Surrogate-model predictions

ML-predicted r²SCAN+rVV10 run on cubic HoTl(110) on top of cubic Fe4N(100) finished: work of separation = 3.09 J/m²
ML-predicted r²SCAN+rVV10 run on tetragonal Gd2BiO2(001) on top of tetragonal AgAuF4(100) (remark: this method failed a lab check: work of separation) finished: work of separation = 5.88 J/m²
ML-predicted r²SCAN+rVV10 run on orthorhombic PdGe(101) on top of tetragonal KInTe2(100) (remark: this method failed a lab check: work of separation) finished: work of separation = 0.86 J/m²
ML-predicted r²SCAN+rVV10 run on cubic Fe(110) on top of cubic Rb2TeCl6(110) (remark: this method failed a lab check: work of separation) finished: work of separation = 1.55 J/m²
ML-predicted r²SCAN+rVV10 run on cubic LaNi2(111) on top of cubic Ra(110) finished: work of separation = 1.02 J/m²
ML-predicted r²SCAN+rVV10 run on cubic TiRu(111) on top of rhombohedral RbLaS2(0001) (remark: this method failed a lab check: work of separation) finished: work of separation = 0.46 J/m²
ML-predicted r²SCAN+rVV10 run on orthorhombic Pt2Ge3(100) on top of cubic Ta(100) finished: work of separation = 4.42 J/m²
ML-predicted r²SCAN+rVV10 run on cubic Pt(100) on top of orthorhombic Pt3Ge2(100) finished: work of separation = 3.71 J/m²
ML-predicted r²SCAN+rVV10 run on Ru(0001)/BaO-ended cubic perovskite-type BaTiO3(001) (remark: this method failed a lab check: a work of adhesion's change between two substrates) finished: work of separation = 0.87 J/m²
ML-predicted r²SCAN+rVV10 run on cubic Co2MnSi(110) on top of tetragonal Si3Ge(112) [diamond structure (110)] (remark: this method failed a lab check: work of separation) finished: work of separation = 3.32 J/m²
ML-predicted r²SCAN+rVV10 run on Fm-3m HfN(100) on Pnma Ir2Si(001) finished: work of separation = 3.32 J/m²
ML-predicted r²SCAN+rVV10 run on cubic Fe(100) on top of orthorhombic ZrSi2(010) finished: work of separation = 4.37 J/m²
ML-predicted r²SCAN+rVV10 run on tetragonal Cr5B3(001) on top of cubic ScPd3(110) finished: work of separation = 4.19 J/m²
ML-predicted r²SCAN+rVV10 run on tetragonal FePd(001) on top of hexagonal NbN(10-12) finished: work of separation = 5 J/m²
ML-predicted r²SCAN+rVV10 run on hexagonal Zr3Al3C5(0001) on top of rhombohedral NaYS2(0001) (remark: this method failed a lab check: work of separation) finished: work of separation = 0.49 J/m²
ML-predicted r²SCAN+rVV10 run on cubic ZrW2(100) on top of cubic ErMg(100) finished: work of separation = 3.86 J/m²
ML-predicted r²SCAN+rVV10 run on hexagonal NbSi2(0001) on top of trigonal CaZn2P2(0001) (remark: this method failed a lab check: work of separation) finished: work of separation = 1.68 J/m²
ML-predicted r²SCAN+rVV10 run on monoclinic Ta2Se3(10-1) on top of cubic Rb2Se(110) (remark: this method failed a lab check: work of separation) finished: work of separation = 0.41 J/m²
ML-predicted r²SCAN+rVV10 run on Pm-3m NiAl(110) on P-43m Cu3NbS4(110) (remark: this method failed a lab check: work of separation) finished: work of separation = 1.07 J/m²
ML-predicted r²SCAN+rVV10 run on I4/mmm In(110) on Cmce Ga(001) finished: work of separation = 1.01 J/m²
ML-predicted r²SCAN+rVV10 run on cubic ScPt(110) on top of trigonal CaMg2Bi2(0001) (remark: this method failed a lab check: work of separation) finished: work of separation = 1.44 J/m²
ML-predicted r²SCAN+rVV10 run on Y(0001)/rhombohedral trifluoride-type AlF3(10−10) (remark: this method failed a lab check: a work of adhesion's change between two substrates) finished: work of separation = 1.83 J/m²
ML-predicted r²SCAN+rVV10 run on Nb(110) on SrF2(111) (fluorite structure) (remark: this method failed a lab check: a work of adhesion's change between two substrates) finished: work of separation = 0.59 J/m²
ML-predicted r²SCAN+rVV10 run on Ta(110)/Ga2O3(010) (β-gallia type) (remark: this method failed a lab check: a work of adhesion's change between two substrates) finished: work of separation = 3.53 J/m²